Neural-network predictions for possibly hypothetical materials.

ML-HSE06 run on CaZrSeS2 (P4/mmm) finished: estimated band gap = 0.88 eV